CePt2Sn2 (P4/nmm) by ML-r2SCAN → least unscreened plasma energy over polarisations 3.1 eV
Cu2SiPt2Rh (P4mm) by ML-r2SCAN → elastic constant (C11) 302 GPa
La6Cu8Si4Pd3Rh15 (C2/m) by ML-r2SCAN → density 9 g/cm³
La5Zn4Ga (P4/mmm) by ML-r2SCAN → least unscreened plasma energy over polarisations 3.1 eV
PtAlGdO (P4/nmm) by ML-r2SCAN → absorption of a small sphere in water (400 to 700 nm) 25 μm²/μm³
CuMoF6 (P-1), 300 K by ML-r2SCAN+U → heat capacity weighted anharmonic linewidth percent of frequency 4.1
Te3Zn3Ga (C2/m) by ML-r2SCAN → cohesive energy 2.4 eV/atom
Si0.58Ta0.35Y0.07O0.64N glass by ML-r2SCAN+rVV10 (remark: a learned potential made the glass) → mean bond length 1.92 Å
Cu3WSe5 (P-42_1m) by ML-r2SCAN+rVV10 → elastic constant (C33) 29 GPa
LaAu2Ga3 (C2/m) by ML-r2SCAN → vibrational free energy (298 K) -53 meV/atom
interface between Ni (111) and orthorhombic perovskite-type YAlO3 (010) by ML-r2SCAN+rVV10 (remark: this method failed a lab check) → work of adhesion (at most twice the metal's surface energy) 2.2 J/m²
CaCo2Sb2 (P-3m1) by ML-r2SCAN → vibrational free energy (298 K) -30 meV/atom
Cu3GeTa2NbO11 (C222_1) by ML-r2SCAN+U and HSE06 → size of hydrostatic d 0.3 pC/N
V3TeC (Cmcm), (130) slab by ML-r2SCAN → tensile surface stress averaged over directions 1.7 N/m
TlHoBeF6 (P2_1/m) by ML-r2SCAN → refractive index 1.61
Mg5Zn5S6Se4 (P-4m2) by ML-HSE06 → density 3.5 g/cm³